Predictions of a model fitted to DFT for known or invented materials.

Crystal  Space group  Case  Functional  Remark  Ionization energy [eV]
Ba2 S2 Si1 Te2 (011) surface  P21/m  from the bulk band edges  ML-r²SCAN+rVV10  -  4.46
La1 Nb2 O12 Sr1 (10-1) surface  P2/c  from the bulk band edges  ML-HSE06 hybrid DFT  -  7.54
Ba2 K2 S5 Th1 (100) surface  C2/m  from the bulk band edges  ML-HSE06 hybrid DFT  -  4.78
Fe1 Mn3 O8 (10-14) surface  R-3m  from the bulk band edges  ML-r2SCAN meta-GGA  -  7.30
Fe1 Mn1 O16 Sb2 Sn4 (1-10) surface  C2  from the bulk band edges  ML-HSE06 hybrid DFT  -  7.84
Cu1 In5 S8 (021) surface  C2  from the bulk band edges  ML-r2SCAN meta-GGA  -  5.77
fergusonite ytterbium niobate (100) surface  -  from the bulk band edges  ML-r²SCAN+U  -  7.44
F10 P1 Sb1 (011) surface  P-1  from the bulk band edges  ML-HSE06 hybrid DFT  -  11.76
Ag2 S2 Se1 Te1 (110) surface  Cmc21  from the bulk band edges  ML-r²SCAN+rVV10  -  5.59
O9 Ta3 Tm1 (10-1) surface  P21/m  from the bulk band edges  ML-r2SCAN meta-GGA  4f levels left out  6.88
ZnS2O5  R-3m  (0001) surface, from the bulk band edges  ML-r2SCAN meta-GGA  -  6.68
As2 S6 Sn1 Tl2 (10-11) surface  P-3  from the bulk band edges  ML-r²SCAN+rVV10  -  5.80